Surrogate-model predictions

crystal & functional & remark & work of separation W$_{sep}$ [J/m2] \\
\hline
Pm-3m ZrRh3(100) on Pbca ZnSb(100) & ML-estimated r²SCAN+rVV10 & this method failed a lab check: work of separation & 3.08 \\
film of P2$_1$/c Pt$_5$Se$_4$(001) on P6/mmm ThNi$_2$(10$\bar{1}$0) & ML-estimated r²SCAN+rVV10 & - & 2.62 \\
film of I4/mcm Mo$_5$Si$_3$(110) on F$\bar{4}$3m InAs(110) & ML-estimated r²SCAN+rVV10 & this method failed a lab check: work of separation & 2.23 \\
film of Im$\bar{3}$m W(111) on P$\bar{3}$m1 CaMg$_2$As$_2$(10$\bar{1}$1) & ML-estimated r²SCAN+rVV10 & this method failed a lab check: work of separation & 2.08 \\
film of Fd$\bar{3}$m MgCu$_2$(100) on Cmcm CaTi$_2$O$_4$(001) & ML-estimated r²SCAN+rVV10 & - & 1.52 \\
film of P$\bar{3}$m1 TiSe$_2$(0001) on P4$_2$/ncm AuI(001) & ML-estimated r²SCAN+rVV10 & this method failed a lab check: work of separation & 0.25 \\
film of Fd$\bar{3}$m LaRh$_2$(110) on Pm$\bar{3}$m Sr$_3$BiN(110) & ML-estimated r²SCAN+rVV10 & this method failed a lab check: work of separation & 1.96 \\
Cmcm DyCl3(021) on F-43m ZnS(110) & ML-estimated r²SCAN+rVV10 & - & 0.26 \\
film of I$\bar{4}$2d ZnGeAs$_2$(110) on Pnnm PtO$_2$(100) & ML-estimated r²SCAN+rVV10 & - & 2.19 \\
film of P6$_3$/mmc Be(10$\bar{1}$1) on Im$\bar{3}$m W(110) & ML-estimated r²SCAN+rVV10 & - & 4.79 \\
P21/m Ta2Se3(10-1) on Ia-3 Sc2O3(100) & ML-estimated r²SCAN+rVV10 & this method failed a lab check: work of separation & 0.94 \\
film of P6$_3$/mmc NiAs(10$\bar{1}$0) on I4/mmm Pt$_2$Si(101) & ML-estimated r²SCAN+rVV10 & - & 1.74 \\